Estimated by a model fitted to DFT

1. polar orthorhombic HfO2, complex of F in place of one O atom and Mo at a Hf site: ML-HSE06 (remark: shallow levels aren't counted) +1/0 ionization level above the VBM 4.29 eV
2. α-GaN, Ge at a site normally held by Ga and substitutional Mn on the Ga site on neighbouring sites: estimated HSE06 binding energy of the pair in charge state +1 0.09 eV
3. α-Al2O3, As_O-Mg_Al pair: estimated HSE06 (remark: shallow levels aren't counted) transition level above valence band (+1/0) 2.39 eV
4. bixbyite Y2O3, nearest-neighbor pair of a beryllium interstitial and substitutional phosphorus on the oxygen sublattice: ML-HSE06 (remark: shallow levels aren't counted) +3/+1 charge-state transition energy above the VBM 1.93 eV